Estimated by a model fitted to DFT

{"compound": "diamond cubic Si", "space_group": "Fd-3m", "system": "Sn on Si's site next to interstitial vanadium (V, which isn't a vacancy)", "method": "estimated HSE", "E_bind (isolated defects minus complex) for Fermi energy at mid-gap [eV]": 0.17}